Estimates for ideal, clean interfaces

{"compound": "I4/mcm CuAl2 (101)/R32 Ni3S2 (21-31)", "method": "estimated r2SCAN+rVV10", "interfacial work of separation [J/m²]": 1.5}
{"compound": "Fm-3m Co2MnGa(110) on C2/m Nb6C5(021)", "method": "estimated r2SCAN+rVV10", "interfacial work of separation [J/m²]": 3.5}
{"compound": "R-3m Ba3Nb2O8 (01-12)/Pnma Mg2SiO4 (100)", "method": "estimated r2SCAN+rVV10", "interfacial work of separation [J/m²]": 1.1}
{"compound": "P63/mmc Sm (0001)/F-43m BN (110)", "method": "estimated r2SCAN+rVV10", "remark": "this method failed a lab check: work of separation", "interfacial work of separation [J/m²]": 1.9}
{"compound": "P213 PtAl (110)/Fm-3m Au (100)", "method": "estimated r2SCAN+rVV10", "interfacial work of separation [J/m²]": 2.7}
{"compound": "Im-3m V (110)/I4/m Ti5Te4 (100)", "method": "estimated r2SCAN+rVV10", "interfacial work of separation [J/m²]": 1.6}
{"compound": "P-421m BaTe3 (101)/R-3m RbTmS2 (10-14)", "method": "estimated r2SCAN+rVV10", "interfacial work of separation [J/m²]": 0.6}
{"compound": "P213 ZrOS(110) on F-43m BAs(110)", "method": "estimated r2SCAN+rVV10", "interfacial work of separation [J/m²]": 1.1}
{"compound": "Fddd TiSi2 (111)/P6/mmm AlB2 (0001)", "method": "estimated r2SCAN+rVV10", "interfacial work of separation [J/m²]": 2.1}
{"compound": "Si-ended Ti3SiC2 (0001)–Nb (110) interface", "method": "estimated r2SCAN+rVV10", "remark": "this method has passed no lab check, and failed one on pairs that react", "interfacial work of separation [J/m²]": 4.7}
{"compound": "R-3m RbLuSe2 (10-14)/Pnma PbBr2 (001)", "method": "estimated r2SCAN+rVV10", "interfacial work of separation [J/m²]": 0.4}
{"compound": "P6/mmm BaAg5 (0001)/F-43m BeTe (110)", "method": "estimated r2SCAN+rVV10", "remark": "this method failed a lab check: work of separation", "interfacial work of separation [J/m²]": 0.8}